In₂TeS₂ (I4₁md); ML-r2SCAN and r2SCAN+rVV10; vibrational part of the static dielectric constant 2.97
Fe₃Sc (P6₃/mmc); ML-r²SCAN; phonon contribution to the Helmholtz free energy (T = 1000 K) -340 meV per atom
C₁₄H₁₀BrN₃O₄ (P-1); ML-r2SCAN+rVV10 shifted to the HSE06 gap; double refraction at long wavelengths 0.51
HfZnO₃ (R-3), F on the O site (FO), in the growth that favours it most; ML-r2SCAN+rVV10 with HSE06 band edges (remark: further charges may be stable); ΔEf(q = +1) with the Fermi energy at the VBM -3.07 eV
K4NpGa2HgI12 (P-1); ML-r2SCAN+rVV10; mh* (DOS) 2.42 m_e
SnCa₃O (Pm-3m); ML-r2SCAN+rVV10; shear sound velocity 3.71 km s⁻¹
CuNi₉Ti₂ (P4/mmm); ML-r²SCAN; elastic constant C13 170 GPa
Ta₆Sr₅O₂₀ (P2₁); ML-r2SCAN+rVV10 shifted to the HSE06 gap; n(589 nm) 2.08
V2Ga7Pd3Ru10Pt7Au7 (F-43m); ML-r²SCAN; average acoustic velocity 2.37 km s⁻¹
Ru₇Ca₂B₈ (P4₂/m); ML-r²SCAN; imaginary part of the interband dielectric function at 1.25 eV 18.5
Ni₃NbP₃ (Amm2); ML-r2SCAN+rVV10; localized surface plasmon resonance quality factor −ε1/ε2 at 633 nm 0.01
Pt₈IrNi₂Nb₁₄La₃ (R-3m); ML-r²SCAN; imaginary part of the interband dielectric function at 5 eV 11.1
Sr₈H₁₉C₄N₃O₄ (Pc); ML-r²SCAN; predicted lowest direct energy gap with spin–orbit effects 3.62 eV
non-crystalline silicon aluminum boron oxynitride (Si₀.₆₁Al₀.₂₇B₀.₁₂O₁.₄₉₈N₀.₂₀₄); ML-r2SCAN+rVV10 (remark: a learned potential made the glass); average bond length 1.657 Å
ZnCdSeO (R3m); ML-r²SCAN; effective e33 along the optimum direction 0.51 C/m2
SnZnAsP (Cc), Rh on the Zn site (RhZn), in the growth that favours it most; ML-r2SCAN with HSE06 band edges (remark: further charges may be stable); ΔEf(q = -1) with the Fermi energy at the VBM 3.14 eV
BaCSiS₄ (P2₁/m); ML-r2SCAN+rVV10; phonon contribution to the Helmholtz free energy (T = 1000 K) -303 meV per atom
orthorhombic PdGe(011) on top of orthorhombic SrHfO₃(001), coincidence cell 4; ML-r2SCAN+rVV10 with HSE06 band edges (remark: this method failed a lab check); Schottky barrier Φp 3.76 eV
GaRhZr (Pnma); ML-r²SCAN; ħω_p (intraband, unscreened) 3.47 eV
CdCN2 (I-42d), N on Cd's site; ML-r2SCAN with HSE06 band edges (remark: further charges may be stable); (-/0) CTL below the CBM 2.58 eV
AsPS (P1); ML-r2SCAN+rVV10; Ranganathan–Ostoja-Starzewski anisotropy index 4.1
CaSbBr (P2₁/m); ML-r2SCAN+rVV10; imaginary part of the interband dielectric function at 1.25 eV 13.4
Mo₂Mg₃N₆ (I4/mmm); ML-r²SCAN; imaginary part of the interband dielectric function at 5 eV 6.68
Y6Fe4IrRu7 (P-1); ML-r²SCAN; imaginary part of the interband dielectric function at 2 eV 27.3
V₄CuSe₈ (F-43m); ML-r²SCAN; longitudinal sound velocity vL 4.27 km s⁻¹
SnInPt₂Sr (P-1); ML-r²SCAN; R at λ = 633 nm 64.1 %
ZrS₃ (Cmcm), S vacancy (VS), in the growth that favours it most; ML-r2SCAN+rVV10 with HSE06 band edges (remark: further charges may be stable); ΔEf(q = 0) with the Fermi energy at the VBM 0.38 eV
Zr₂CoF₁₁ (Ibam), at 300 K; ML-r²SCAN; median group velocity of heat-carrying phonons 2.70 km s⁻¹
TaZrCoO₆ (P4₂nm); ML-r2SCAN+U and HSE06; elastic constant C12 199 GPa
V₂SrO₆ (C2/m); ML-r²SCAN; highest phonon frequency ω_max 1028 1/cm
CaN (Pm-3m); ML-r²SCAN; density ρ 2.86 g cm⁻³
Ga₂AlScAs₄P₂ (R-3), interstitial H (Hᵢ); ML-r2SCAN+rVV10, against HSE06's band edges; deepest defect energy level (above the VBM or below the CBM, whichever is closer) 0.324 eV